compound, space group, system, theory, remark, result
Co2FeGa (111) contact to Sr2ZnN2 (001), -, -, ML-r²SCAN+rVV10 with HSE06 band edges, this method failed a lab check, electron barrier height 0.4 eV
Sc1 Te4 Tl2 Y1, No. 10, -, ML-r²SCAN+rVV10, -, effective mass of a hole (m*h) 0.23 m_0
Ag1 F2 Mo1 O4 P1, No. 2, -, ML-r²SCAN+rVV10, -, estimated band-gap energy 0.7 eV
bilayer NiBi2S4, -, -, ML-r²SCAN+rVV10, this method failed a lab check, work of separation 0.38 J m-2
SrTi4(PO4)6, R-3, "Sr and Ti on each other's sites, charge: 0", ML-r²SCAN, -, ΔE for site exchange of a nearby atom pair 5.1 eV
CoO (100)/SrY2O4 (001) stack, -, -, ML-r²SCAN+rVV10 with HSE06 band edges, -, VBM of CoO relative to SrY2O4 1.7 eV
Cl1 Cs1 Se2 Th1, No. 11, -, ML-r²SCAN+rVV10, -, effective mass of a hole (m*h) 2.5 m_0
Bi4 Rh1 Te1, No. 15, -, ML-r²SCAN+rVV10, -, formation energy -0.1 eV/atom
SnC, R3m, Sn on C's site, ML-HSE06, further charges may be stable, ε(+/0) − Ev 0.4 eV
Ba12 Ca9 Nb1 Zr8(311), No. 216, -, ML-r²SCAN, -, WF 2.5 eV
junction between InxAl1−xAs (x = 0.25) and AlxGa1−xAs (x = 0.75) (substrate: In0.96Ga0.04P(001)), -, -, ML-HSE06+SOC, this method failed a lab check, VBM of In0.25Al0.75As relative to Al0.75Ga0.25As -0.1 eV
Hf5Sb4, I4/m, -, ML-r²SCAN, -, bulk modulus K 84 GPa
Ga1 Ge1 Nd1 O6 Sr1(01-1), No. 2, -, ML-r²SCAN+rVV10, -, γ_surf 1.6 J m-2
CdAl2I8, C2/m, (201) surface, ML-r²SCAN+rVV10, -, valence band maximum below the vacuum level 6.5 eV
YGa2/Si (111), -, -, ML-r²SCAN with HSE06 band edges, this method failed a lab check, electron barrier height 0.3 eV
CsNaV2N4O16, Cmmm, -, ML-HSE06, -, formation energy -1.1 eV/atom
a-SiO2/a-HfO2 (oxide layer: 75% P + 25% Na), -, -, ML-r²SCAN, a learned potential made the glass; this method failed a lab check; the HfO2 is largely crystalline, shift in threshold voltage -0.83 V
Co3 H1 Si6, No. 164, -, ML-r²SCAN, -, estimated band-gap energy 0.0 eV
"MoO3 (100)/cubic ZnS (100) stack, fit 2", -, -, ML-r²SCAN+rVV10 with HSE06 band edges, -, VBM of MoO3 relative to ZnS -2.3 eV
As1 H3 O4, No. 161, -, ML-r²SCAN, -, static relative permittivity 5.2
Ag1 F6 Ti1 Tl1, No. 152, -, ML-r²SCAN, -, effective mass of a hole (m*h) 17 m_0
ordered Mg0.75Zn0.25O, No. 8, -, an ML model of an optimally tuned hybrid with spin-orbit coupling, -, estimated band-gap energy 5.8 eV
amorphous Ag8S62Se30, -, -, ML-r²SCAN+rVV10, a learned potential made the glass, Young's modulus 15 GPa
V (110) on top of WO3 (−101), -, -, ML-r²SCAN+rVV10 with HSE06 band edges, -, electron barrier height -0.1 eV